# ML estimates for materials that may not exist (not simulated directly)

Crystal; Theory; Remark; Average cation CN
glassy TeSiWOx (Te:Si:W = 61:28:11); ML-r2SCAN+rVV10; a learned potential made the glass; 4.21
glassy PSiAlOx (P:Si:Al = 42:42:16); ML-r2SCAN+rVV10; a learned potential made the glass; 4.06